Estimates, from a fitted model

Table. ML-estimated band-gap energy [eV].
CsGe4O3N2Na4I [P-1]: 2.85
SiSbI$_{0.4}$Br$_{2.6}$: 2.17
Cs$_2$Sn$_3$Sb$_2$S$_{9.7}$As$_{0.3}$: 2.23
MnVSbO5: 1.76
AgHgTl0.84Sb0.16S3: 1.66
Tl$_2$CoCl$_{3.96}$Br$_{0.04}$: 3.23
Bi$_{0.9}$Y$_{0.1}$TaO$_4$: 3.40
CaTl$_2$P$_2$S$_6$: 2.79
Pr(InSe2)3: 0.99
BiCl$_{0.4}$Br$_{0.6}$O: 2.84
Cu$_4$Zr$_3$Se$_{15}$: 0.99
Ge$_{0.5}$Sr$_{0.5}$Te: 0.79
Pb$_{0.25}$Sn$_{0.75}$Se: 0.42
Cu$_2$MnS$_2$: 1.75
La$_{1.9}$Sm$_{0.1}$CuBiS$_5$: 1.30
Ag$_{0.8}$Li$_{0.2}$ScO$_2$: 3.81
SnLaCsS$_4$: 2.95
Bi$_{0.92}$Sb$_{0.08}$RhSe: 0.38
KCa2Nb2.8Bi0.2O10: 3.39
GaAgSeTe: 1.44
K$_2$AgPSe$_{0.8}$S$_{3.2}$: 2.61
CaMnSO: 2.76
Cs0.31Rb0.69SnI3: 1.49
Mn$_{0.2}$Sn$_{0.8}$O$_2$: 2.96
sodium antimonite: 2.82
V$_{0.4}$Mo$_{0.6}$S$_2$: 1.05
Ga0.1Al1.9BiSb: 0.80
ScAgP$_2$O$_6$ [P2/c]: 4.35
Ag$_2$In$_4$Te$_7$: 0.84
Tl$_3$YbGe$_2$S$_7$: 1.83
Cu$_6$PO$_5$F: 2.55
CdSb$_{0.08}$As$_{1.92}$ [I4$_1$22]: 0.99